# Properties predicted by machine learning for known or invented materials

| Compound | Symmetry | Method | Direction-averaged coefficient of linear thermal expansion (CLTE) at room temperature [ppm/K] |
|---|---|---|---|
| Dy<sub>2</sub>Mo<sub>2</sub>O<sub>7</sub> | I4<sub>1</sub>/a | ML-r2SCAN+U | 9.0 |